Predictions of a model fitted to DFT (not simulated directly):

Calculations on Fr2TlI4Br (C2/m) with ML-r²SCAN+rVV10 (remark: without LO-TO splitting) yield a highest Γ-point phonon frequency of 147 1/cm.
With ML-r²SCAN, we obtain for Ti4Nb5 (I4/mmm) (remark: without LO-TO splitting) a highest Γ-point phonon frequency of 251 1/cm.
Calculations on CsSb4F13 (I-4) with ML-r²SCAN (remark: without LO-TO splitting) yield a highest Γ-point phonon frequency of 573 1/cm.
Calculations on NH4Co(HNiO2)Cl2 (C2/c) with ML-r²SCAN+U+rVV10 (remark: without LO-TO splitting) yield a highest Γ-point phonon frequency of 3490 1/cm.
With ML-r²SCAN, we obtain for neodymium pyrogermanate (C2/m) (remark: without LO-TO splitting) a highest Γ-point phonon frequency of 900 1/cm.
With ML-r²SCAN, we obtain for Y6GaCu2SbS13 (Cc) (remark: without LO-TO splitting) a highest Γ-point phonon frequency of 380 1/cm.
Calculations on Ca10TlFeW8O40 (P-1) with ML-r²SCAN+U+rVV10 (remark: without LO-TO splitting) yield a highest Γ-point phonon frequency of 960 1/cm.
With ML-r²SCAN, we obtain for BaAl2Ti2O8 (P21/c) (remark: without LO-TO splitting) a highest Γ-point phonon frequency of 972 1/cm.
With ML-r²SCAN, we obtain for AgZn2InSe4 (I-42m) (remark: without LO-TO splitting) a highest Γ-point phonon frequency of 217 1/cm.
Calculations on Sr2MgZrS5 (Cmc21) with ML-r²SCAN (remark: without LO-TO splitting) yield a highest Γ-point phonon frequency of 418 1/cm.
With ML-r²SCAN+U+rVV10, we obtain for Fr3FeF6 (Fm-3m) (remark: without LO-TO splitting) a highest Γ-point phonon frequency of 515 1/cm.
With ML-r²SCAN+rVV10, we obtain for LaCrBi (F-43m) (remark: without LO-TO splitting) a highest Γ-point phonon frequency of 160 1/cm.
Calculations on Cd7Co4O13 (P21/c) with ML-r²SCAN+U (remark: without LO-TO splitting) yield a highest Γ-point phonon frequency of 649 1/cm.
Calculations on SrAs2O6 (C2/c) with ML-r²SCAN+U (remark: without LO-TO splitting) yield a highest Γ-point phonon frequency of 937 1/cm.
Calculations on Sr3LaO6 (P21/c) with ML-PBEsol+U (remark: without LO-TO splitting) yield a highest Γ-point phonon frequency of 659 1/cm.
With ML-r²SCAN+U, we obtain for NaV2Sn2BS6O4 (C2/m) (remark: without LO-TO splitting) a highest Γ-point phonon frequency of 1525 1/cm.
With ML-r²SCAN, we obtain for H3VO4 (I-42m) (remark: without LO-TO splitting) a highest Γ-point phonon frequency of 3287 1/cm.
Calculations on LiCa3Be3(BO3)3F4 (R3m) with ML-r²SCAN (remark: without LO-TO splitting) yield a highest Γ-point phonon frequency of 1376 1/cm.
With ML-r²SCAN, we obtain for NaIn2AgHg4Te8 (P-1) (remark: without LO-TO splitting) a highest Γ-point phonon frequency of 187 1/cm.
With ML-r²SCAN+rVV10, we obtain for Ba4Zn2GeBi2Sb (P1) (remark: without LO-TO splitting) a highest Γ-point phonon frequency of 215 1/cm.
Calculations on Ra2SeO5 (I41/a) with ML-r²SCAN (remark: without LO-TO splitting) yield a highest Γ-point phonon frequency of 797 1/cm.
Calculations on Sr2MgAsN (P21/m) with ML-r²SCAN (remark: without LO-TO splitting) yield a highest Γ-point phonon frequency of 521 1/cm.
Calculations on LaBr3 (P63/m) with ML-r²SCAN+U (remark: without LO-TO splitting) yield a highest Γ-point phonon frequency of 167 1/cm.
Calculations on Rb2SrZn2S4 (C2/m) with ML-r²SCANh (remark: without LO-TO splitting) yield a highest Γ-point phonon frequency of 339 1/cm.